Thanks — so Co2Te has an ML-estimated modulus of elasticity of 91 GPa, right?
Recall that the ML-estimated Young's modulus of AgC2Se is 39 GPa.
Pm-3m Y3InN is known to have a room-temperature ML-estimated Young's modulus of 159 GPa.